# ML estimates for possibly hypothetical materials

With ML-r2SCAN, we obtain for the (001) surface of Sc5Mg4Ti (P4/mmm) a work function Φ of 3.27 eV. Calculations on the LaPO₄(010) (monazite type)–Bi(0001) interface with ML-r2SCAN+rVV10 with HSE06 band edges yield a φ_Bn of 3.68 eV. Calculations on P4/nmm ThOS(001) on F-43m ZnSe(110) with ML-r2SCAN+rVV10 (remark: this method failed a lab check) yield an ideal work of separation (W_sep) of 0.42 J/m2. Calculations on Na2Ag2ThS4 (P31m) (at 300 K) with ML-r2SCAN yield a κ_L (isotopically pure) of 0.81 W m⁻¹ K⁻¹. With ML-r2SCAN, we obtain for La2AlGe2 (C2/c) an enthalpy of formation of -0.80 eV per atom. With ML-HSE06 + spin-orbit coupling, we obtain for InₓGa₁₋ₓAs (x = 0.9375)/InₓGa₁₋ₓAs (x = 0.1875) grown on In₀.₃₇₅Al₀.₆₂₅As(001) (remark: this method failed a lab check) a valence band discontinuity ΔE_v (positive if higher in In₀.₉₃₇₅Ga₀.₀₆₂₅As) of 0.12 eV. With ML-r2SCAN, we obtain for Ge₂HoZr₂ (I4/mmm) an enthalpy of formation of -0.82 eV per atom. With ML-r2SCAN, we obtain for amorphous ZrO₂ with a crystalline PtRu overlayer (remark: a learned potential made the glass; this method failed a lab check) an effective work function of 4.92 eV. With ML-r2SCAN, we obtain for MoSe₄Tl₂ (P2₁/c) a static dielectric constant κ of 19.1. Calculations on a two-layer PbSb₂S₄ slab with ML-r2SCAN+rVV10 (remark: this method failed a lab check) yield a work of adhesion (W_ad) of 0.290 J/m2. Calculations on amorphous Ge₀.₇₅Lu₀.₂₅O₁.₈₈ with ML-r2SCAN+rVV10 (remark: a learned potential made the glass) yield a Young's modulus of 71 GPa. Calculations on amorphous Ge₀.₄Se₀.₂₆As₀.₂₅Sb₀.₀₉ with ML-r2SCAN+rVV10 (remark: a learned potential made the glass) yield a formation energy of 0.01 eV per atom. Calculations on amorphous Ti81Mo19 oxynitride with 19% N with ML-r2SCAN with HSE06's shift (remark: a learned potential made the glass; this method failed a lab check) yield a predicted Tauc gap of 3.30 eV. Calculations on amorphous Si65Al20Zr9B6 oxynitride with 42% N with ML-r2SCAN+rVV10 (remark: a learned potential made the glass) yield a formation energy of -2.17 eV per atom. Calculations on Sr2Cu2Al (Immm) with ML-r2SCAN yield a bulk elastic modulus of 42.5 GPa. Calculations on Ag₂Ga₂Mg₄SSe₇ (P1̄) with ML-r2SCAN yield an ε_∞ of 5.38. With ML-r2SCAN+rVV10, we obtain for RuAl(110) on Ca-ended CaZrO3(010) (orthorhombic perovskite structure) (remark: this method failed a lab check) a separation work of 1.22 J/m2. With ML-r2SCAN+rVV10 with HSE06 band edges, we obtain for a film of P2₁/c La₂SiO₅(010) on F4̄3m BN(110) a valence band discontinuity ΔE_v (positive if higher in La₂SiO₅) of -0.66 eV. Calculations on AlNY₃ (Pm3̄m) with ML-r2SCAN yield a free-carrier plasma frequency of 3.15 eV. Calculations on tin in silver at 750 K with ML-r2SCAN yield a GB segregation free energy of -0.13 eV. With ML-r2SCAN with HSE06 band edges, we obtain for a native silicon interstitial in N₁₀Si₇Zn (Pc) (Δμ at the growth limit of lowest defect ΔH_f) (remark: further charges may be stable) a defect formation energy at mid-gap of 6.08 eV. With ML-r2SCAN, we obtain for MgO₅W₂ (C2/c) a bulk elastic modulus of 186 GPa. Calculations on a film of R3̄m Ge₄As₂Te₇(0001) on Fm3̄m ZnO(100) with ML-r2SCAN+rVV10 with HSE06 band edges yield a valence band discontinuity ΔE_v (positive if higher in Ge₄As₂Te₇) of 1.24 eV. With ML-r2SCAN on a learned potential's paths, we obtain for tin hopping between interstitial positions in foordite (Nb₂O₆Sn) (ion charge: 2, path: the easiest) an E_mig of 0.75 eV.